In place of calculations or measurements, all entries below give a machine-learned model's estimate of what the named method would yield. Some random noise has been added.

Entry for an Al–Au defect pair (Al_Hf–Au_i) in HfZrO4 (HZO) (Pc, alloy in an ordered configuration): ML-HSE E_bind (neutral defects, isolated defects minus complex) = 2.93 eV.
Within ML-HSE, the E<sub>bind</sub> for neutral defects (positive = bound) for a nearest-neighbor H<sub>i</sub>–Vac<sub>O</sub> pair in tetragonal stannous oxide comes to 1.5 eV.
For a N–Cl defect pair (NO–ClO) in A-lanthanum oxide, the ML-HSE association energy for neutral pair from neutral constituents (energy released on pairing) is 2.7 eV.
Our ML-HSE estimate of the binding energy (neutral defects, energy released on pairing) for the hafnium–arsenic complex (Hf_i–As_Zn) in zinc-blende ZnSe is about 3.0 eV.
For the B-Ag pair (B_{Si}–Ag_{i}) in 4H-silicon carbide, ML-HSE gives the association energy for neutral pair from neutral constituents (isolated defects minus complex) as about 4.7 eV.
The ML-HSE value of the pair binding energy (neutral pair from neutral constituents, energy released on pairing) for interstitial Ru next to interstitial S in zinc-blende InP (F-43m) is 1.46 eV.
If you need the E_bind (positive if bound) for neutral defects for a pair made of interstitial Hf and Hf on the Ce site in ceria (cerium dioxide) (No. 225), ML-HSE gives 1.3 eV.
For a nearest-neighbor F(O)–Cd(Zr) pair in monoclinic zirconia, the binding energy (> 0 is attractive) for neutral pair from neutral constituents expected from ML-HSE is about 5.0 eV.
Checked the ML-HSE binding energy (neutral pair from neutral constituents, > 0 is attractive) for Co on Zn's site next to interstitial vanadium in ZnTe (F-43m) and got about 2.47 eV.
If ML-HSE is used for H on Te's site next to interstitial Pd in ZnTe (F-43m), the resulting binding energy of the complex (neutral pair from neutral constituents, > 0 is attractive) is about 1.7 eV.
The binding energy (energy cost of separating the pair) for neutral pair from neutral constituents that ML-HSE assigns to a carbon-for-gallium substitution paired with a cobalt-for-gallium substitution (CGa–CoGa) in GaN is about 1.3 eV.
For P on Cd's site next to S on Te's site in zinc-blende CdTe (F-43m), we find the ML-HSE E_bind for neutral pair from neutral constituents (positive = bound) to be about 0.4 eV.
In the case of a Fe_i-Pt_i pair in alpha-Al2O3, the pair binding energy (neutral pair from neutral constituents, energy released on pairing) from ML-HSE is 1.30 eV.
